rhombohedral Ti₃IrSe₆ [#148]; ML-r²SCAN; plasma frequency 2.2 eV
LiSc3O8 [Cmmm], (110) surface; ML-r²SCAN+rVV10; surface energy 1.0 J/m²
orthorhombic cesium tetrachlorocadmate (Cs₂CdCl₄) [#62], (001)-oriented surface; ML-r²SCAN+rVV10; ionization potential 6.6 eV
Al0.1875Ga0.8125P/Al0.625Ga0.375P on Zn0.4375Mg0.5625S(001); ML-HSE06 + spin-orbit coupling (remark: this method failed a lab check); hole barrier from the first layer into the second 0.3 eV